Machine-learning estimates, not calculations

With estimated r2SCAN+rVV10, we obtain for Fdd2 Ba3P4(010) on Pnma CaH2(001) an interfacial work of separation of 0.7 J/m^2.